Crystal; Symmetry; System; Method; Remark; Result
orthorhombic Ge3IrTh; Cmcm, No. 63; -; ML-r2SCAN; -; room-temperature resistivity 44 uOhm cm
cubic ZnSe(110) on top of rock-salt LiF(100); -; -; ML-r2SCAN+rVV10 with HSE06 band edges; -; VBM of ZnSe relative to LiF 4.2 eV
Zr5Te4–AlSb(001) interface; -; -; ML-r2SCAN with HSE06 band edges; this method failed a lab check; n-type Schottky barrier height 1.0 eV
hexagonal Pt3Sc2; P6/mmm, No. 191; -; ML-r2SCAN; -; E_form -1.2 eV/atom
interface of SiSn (Sn fraction 0.125) with SiGe (Ge fraction 0.8125), pseudomorphic on Si0.375Ge0.625(110); -; -; ML-HSE06 + spin-orbit coupling; this method failed a lab check; VBM of Si0.875Sn0.125 relative to Si0.1875Ge0.8125 -0.3 eV
rhombohedral MoO2P2Ti; R3, No. 146; -; ML-r2SCAN+rVV10; -; K0 125 GPa
tetragonal Ba2GeO3Sc; P4/nmm, No. 129; -; ML-r2SCAN+rVV10; -; intraband plasma frequency 2.5 eV
orthorhombic Ca3Cr2O7; Cmc2_1, No. 36; -; ML-r2SCAN; -; Tr(κL)/3 of the isotopically pure material at 300 K (BTE, r2SCAN functional) 5 W m-1 K-1
orthorhombic In2O9Ra3TiZn; Fdd2, No. 43; -; ML-r2SCAN; -; effective mass of electrons 0.4 mₑ
tetragonal AgIn3P2Se2; P-4m2, No. 115; Sr at the Ag position; ML-r2SCAN+rVV10 with HSE06 band edges; further charges may be stable; ε(0/+1) − Ev 0.9 eV
orthorhombic Ag3Na5S4; Pccm, No. 49; (010)-oriented surface; ML-r2SCAN; -; ionisation energy 4.3 eV
Nb6C5 on ZnO(000-1); -; -; ML-r2SCAN; -; energy per unit interface area -1.5 J/m²
MnPb2O5; Cmcm; (100) surface, from the bulk band edges; ML-HSE06; -; ionisation energy 5.7 eV
tetragonal AgCs2Se8Y; P4_2/m, No. 84; -; ML-r2SCAN; -; modulus of elasticity in shear 12 GPa
rhombohedral Ni3S2(01-12) deposited on orthorhombic Ag2O3(010); -; -; ML-r2SCAN+rVV10 with HSE06 band edges; this method failed a lab check; n-type Schottky barrier height 0.2 eV
GeTaTe4; C2/m; -; ML-r2SCAN+rVV10; -; modulus of elasticity in shear 19 GPa
Yb3Ge5–4H-SiC(000-1) interface; -; -; ML-r2SCAN with HSE06 band edges; this method failed a lab check; n-type Schottky barrier height 2.5 eV
CrP2–AlN(0001) interface; -; -; ML-r2SCAN; -; energy per unit interface area 2.2 J/m²
amorphous Si80Al12B8 oxide; -; -; ML-r2SCAN with HSE06's shift; "a learned potential made the glass; this method failed a lab check"; predicted Tauc gap energy ET 7.5 eV
monoclinic Cs2Li2PaS4; C2/m, No. 12; -; ML-HSE06; -; predicted E_gap 2.3 eV
BaBPO5; P3221; Lu on Ba's site; ML-DD-RSH-CAM; further charges may be stable; ε(−1/0) − Ev 8.1 eV
Zn4MnSe5; Cm; (010) surface; ML-r2SCAN; -; ionisation energy 5.9 eV
orthorhombic IrO5Sc2; Cmcm, No. 63; -; ML-r2SCAN; -; modulus of elasticity in shear 61 GPa
cubic trizinc diphosphide; Ia-3, No. 206; interstitial Zn, at the chemical potential limit most favorable to the defect; ML-r2SCAN with HSE06 band edges; further charges may be stable; defect formation energy with EF halfway between the VBM and CBM 1.8 eV